Estimates for ideal, clean interfaces

crystal	functional	interfacial work of separation [J m-2]
orthorhombic Al4CO4 (110)/antifluorite K2Te (111)	ML-predicted r2SCAN+rVV10	0.7
monoclinic MoO2 (100)/tetragonal FePt (001)	ML-predicted r2SCAN+rVV10	2.4